| formula | symmetry | method | unscreened plasma frequency [eV] |
|---|---|---|---|
| Zr3NiPd2Fe3 | P-62m | ML-r2SCAN | 2.7 |